* orthorhombic La2AgInS5 (Cmc2_1): ML-r²SCAN shifted to the HSE06 gap predicted onset above band gap 0.267 eV
* InGa5(OH)6F12 (P-3): ML-r²SCAN shifted to the HSE06 gap predicted onset above band gap 0.455 eV